Values estimated by a neural network for known or invented materials:

With ML-r²SCAN+U+rVV10, we obtain for CoCrO<sub>4</sub>H<sub>2</sub> (P-3m1) a hole eff. mass of 4.7 m₀.

Calculations on HgMgS<sub>2</sub> (Pmn2<sub>1</sub>) with ML-r²SCAN+rVV10 yield a hole eff. mass of 0.96 m₀.

Calculations on ZrMnP<sub>2</sub>H<sub>6</sub>CO<sub>6</sub> (P-1) with ML-r²SCAN+rVV10 yield a hole eff. mass of 17.1 m₀.

Calculations on Sr2Sc2O5 (Cmce) with ML-r2SCAN meta-GGA yield a hole eff. mass of 1.99 m₀.

With ML-r2SCAN meta-GGA, we obtain for BiMgO<sub>3</sub> (P2<sub>1</sub>/c) a hole eff. mass of 2.65 m₀.

With ML-r2SCAN meta-GGA, we obtain for NaLi<sub>5</sub>Br<sub>6</sub> (C2/m) a hole eff. mass of 1.60 m₀.

With ML-r²SCAN+U, we obtain for CdCr(SeO<sub>3</sub>)<sub>2</sub> (Pna2<sub>1</sub>) a hole eff. mass of 7.2 m₀.

With ML-r²SCAN+rVV10, we obtain for Na<sub>2</sub>Al<sub>2</sub>Te<sub>3</sub>S (C2) a hole eff. mass of 0.89 m₀.

Calculations on TiTaFeCoAs<sub>2</sub> (Pmn2<sub>1</sub>) with ML-r2SCAN meta-GGA yield a hole eff. mass of 1.88 m₀.

Calculations on ZnFeSn2O6 (P1) with ML-r²SCAN+U yield a hole eff. mass of 19.2 m₀.

With ML-r2SCAN meta-GGA, we obtain for KH<sub>4</sub>C<sub>2</sub>PO<sub>6</sub> (P2<sub>1</sub>) a hole eff. mass of 15.8 m₀.

Calculations on Mg<sub>2</sub>As<sub>6</sub>O<sub>11</sub> (P1) with ML-r2SCAN meta-GGA yield a hole eff. mass of 3.3 m₀.